A fitted model's guesses (not first-principles results)

* monoclinic sodium lithium silver chloride Na₂LiAg₃Cl₆ in C2/m, No. 12: ML-r²SCAN hole effective mass m_p* 1.99 m_e
* Ca3Ta2O8 in C2/c: ML-r²SCAN hole effective mass m_p* 5.2 m_e
* monoclinic H₁₄C₁₇NO₂F in C2/c, No. 15: ML-r2SCAN+rVV10 hole effective mass m_p* 9.5 m_e
* triclinic RuZnLaBaO₆ in P1, No. 1: ML-r²SCAN hole effective mass m_p* 4.8 m_e
* CuF in I4/mmm: ML-r²SCAN hole effective mass m_p* 2.84 m_e
* monoclinic Nd₃Al₃S₈Mo₂ in Cc, No. 9: ML-r2SCAN+U hole effective mass m_p* 2.02 m_e
* tetragonal Sn₂Ag₂Al₂K₂Te₈S in P4/nbm, No. 125: ML-r2SCAN+rVV10 hole effective mass m_p* 0.69 m_e
* orthorhombic copper indium hafnium sulfide CuInHfS₃ in Cmcm, No. 63: ML-r2SCAN+rVV10 hole effective mass m_p* 0.67 m_e